Approximate values from a learned model for materials that may not exist (not first-principles results):

We ran ML-r2SCAN+rVV10 on triclinic C20H31S8O11V3Zn2 (P1) and found that its bulk modulus B is 13.2 GPa.